| compound | symmetry | case | functional | result |
|---|---|---|---|---|
| BaLa$_2$Fe$_2$CoO$_8$ | P$\bar{1}$ | - | ML-r²SCAN+U | mean-field transition temperature T$_{MF}$ 650 K |
| La$_4$PtC$_2$ | P6$_3$/mmc | - | ML-r2SCAN meta-GGA | DOS(E$_F$) 0.58 per eV per atom |
| CsAgF$_5$ | Imma | - | ML-HSE06 hybrid DFT | estimated direct band gap 1.6 eV |
| Nd$_2$SnO$_5$ | Cc | at a temperature of 300 K | ML-r2SCAN meta-GGA | phonon thermal diffusivity D$_{ph}$ 1.4 mm²/s |
| ThSnPo | I4/mmm | - | ML-r2SCAN meta-GGA | density ρ 10 g/cc |
| LiRbIrF$_6$ | P312 | - | ML-r2SCAN meta-GGA | m$_e$* (∥ ab) 27 m_0 |
| ordered Mg$_{1.5}$Cd$_{1.5}$Rh | P$\bar{6}$2m | - | ML-r2SCAN meta-GGA | net magnetic moment μ 0.00 μB/atom |
| Zn$_2$GaS$_3$ | Cmc2$_1$ | - | ML-r2SCAN meta-GGA | universal elastic anisotropy index 0.27 |